At the ML-HSE06 level, Ba2CdGeTe3Se (space group Cm) shows an estimated direct band gap with SOC of 1.6 eV.

At the ML-HSE06 level, Au2 P4 Rb2 Zr1 (space group C222) shows an estimated direct band gap with SOC of 1.1 eV.

At the ML-GW (G₀W₀@r2SCAN) level, Al16 O23 (space group P1) shows an estimated direct band gap with SOC of 6.5 eV.

At the ML-HSE06 level, K1 Pb2 Rb1 Sb2 (space group P3m1) shows an estimated direct band gap with SOC of 0.3 eV.

According to ML-GW (G₀W₀@r2SCAN), Cd2 O6 Pa1 V1 (space group R3) has an estimated direct band gap with SOC of 1.6 eV.

At the ML-r2SCAN+rVV10 level, Ag1 Ga1 Se1 Te1 (space group P4₁) shows an estimated direct band gap with SOC of 0.8 eV.

At the ML-r2SCAN level, Al5 Bi3 S12 (space group Cmc2₁) shows an estimated direct band gap with SOC of 1.9 eV.

At the ML-r2SCAN+rVV10 level, As4 Ge1 Mg2 Si1 (space group I-4) shows an estimated direct band gap with SOC of 1.5 eV.

According to ML-r2SCAN, Mg1 Na2 S6 Sn2 (space group C2/m) has an estimated direct band gap with SOC of 2.4 eV.

At the ML-r2SCAN level, Ag4 Nb1 O12 Ta3 (space group R-3) shows an estimated direct band gap with SOC of 2.2 eV.

At the ML-r2SCAN level, Zr4Zn3Ga4CuO16 (space group Pc) shows an estimated direct band gap with SOC of 0.9 eV.

At the ML-r2SCAN+rVV10 level, Rb4HgAs2 (space group R-3m) shows an estimated direct band gap with SOC of 0.9 eV.

At the ML-GW (G₀W₀@r2SCAN) level, bismuth orthophosphate (space group P2₁/c) shows an estimated direct band gap with SOC of 5.4 eV.

According to ML-r2SCAN, As3 Hg4 O14 V1 (space group P2) has an estimated direct band gap with SOC of 2.0 eV.

At the ML-r2SCAN+rVV10 level, Ag1 Li1 Na2 O2 Se2 Sr2 (space group C222₁) shows an estimated direct band gap with SOC of 2.2 eV.

At the ML-HSE06 level, Ag4SeF2 (space group Fdd2) shows an estimated direct band gap with SOC of 0.8 eV.

According to ML-HSE06, Bi3 S12 Y5 (space group C2/m) has an estimated direct band gap with SOC of 2.1 eV.

According to ML-HSE06, beryllium monosulfide (space group P6₃mc) has an estimated direct band gap with SOC of 5.4 eV.

At the ML-HSE06 level, Be2ZnPo3 (space group Fdd2) shows an estimated direct band gap with SOC of 1.1 eV.

At the ML-GW (G₀W₀@r2SCAN) level, La1 O8 W2 Y1 (space group P-1) shows an estimated direct band gap with SOC of 2.2 eV.

According to ML-r2SCAN+rVV10, Be2 Br7 I3 Tl1 U1 (space group Pmm2) has an estimated direct band gap with SOC of 0.9 eV.

According to ML-HSE06, Br1 O4 Th1 Tl1 Zn1 (space group P2₁/c) has an estimated direct band gap with SOC of 2.9 eV.

According to ML-GW (G₀W₀@r2SCAN), TmNiAs (space group F-43m) (remark: 4f levels left out) has an estimated direct band gap with SOC of 1.2 eV.

At the ML-HSE06 level, Be1 Cd7 Hg2 Te10 (space group Fmm2) shows an estimated direct band gap with SOC of 1.0 eV.

According to ML-HSE06, Bi2 Cu2 O13 Si4 (space group P2) has an estimated direct band gap with SOC of 4.0 eV.

According to ML-r2SCAN, B1 O8 Si3 Tl1 (space group P-1) has an estimated direct band gap with SOC of 5.0 eV.

At the ML-HSE06 level, Bi4 Br3 Cl1 O4 (space group Amm2) shows an estimated direct band gap with SOC of 2.9 eV.

At the ML-HSE06 level, Cs2 K2 O6 Rb1 Re1 (space group C2/m) shows an estimated direct band gap with SOC of 3.6 eV.

According to ML-r2SCAN+rVV10, Al2 Cl8 Pb1 (space group C2/m) has an estimated direct band gap with SOC of 4.0 eV.

According to ML-HSE06, YGaS3 (space group Cmc21) has an estimated direct band gap with SOC of 3.1 eV.

At the ML-HSE06 level, Ca4 Mg2 O1 Te5 (space group Cmce) shows an estimated direct band gap with SOC of 2.5 eV.

According to ML-r2SCAN+rVV10, Ag3 Ca1 Cl24 Fr6 Tb3 Zr1 (space group C2/m) (remark: 4f levels left out) has an estimated direct band gap with SOC of 2.7 eV.